Properties predicted by machine learning for materials that may not exist (not simulated directly)

Q: What does ML-r2SCAN+U give for CuFeAsO6 (C2/c)?
A: The vibrational free energy (200 K) is 70.0 meV/atom.

Task: estimate the ML-r2SCAN+rVV10 result for MgZn5Te6 (C2/m).
Answer: highest longitudinal phonon frequency at gamma 248 cm-1

Q: What does ML-DFT (r2SCAN) give for Ti20Be7B32As (P312)?
A: The unscreened plasma energy of free electrons is 3.10 eV.

Task: estimate the ML-r2SCAN+rVV10 result for non-crystalline Sn0.57Zn0.17Si0.14W0.12O1.95 (remark: a learned potential made the glass).
Answer: mean coordination of the cations 5.26